Rough figures, taken from calculations and perturbed at random

compound  system  method  remark  result
GaAs  N–vacancy defect pair (N_As–V_As)  approximate hybrid DFT (HSE06)  N_As–v_As can rearrange into a lower defect  E_c − ε(+3/+1) 1.34 eV
monoclinic HfO2  Al–Ca defect pair (Al_Hf–Ca_Hf)  approximate hybrid DFT (HSE06)  the host may rearrange around Al_Hf–Ca_Hf(-1)  E_c − ε(−1/−3) 4.49 eV
beta-Si3N4  B–P defect pair (B_Si–P_Si)  approximate hybrid DFT (HSE06)  -  E_c − ε(0/−2) 1.24 eV